Estimated by a model fitted to DFT

2H-AlN, Mn substituting for Al immediately neighbouring the H_i defect
functional: ML-estimated HSE06
energy released by the reaction Mn_Al(-1) + H_i(+1) → Mn_Al–H_i(0): 1.31 eV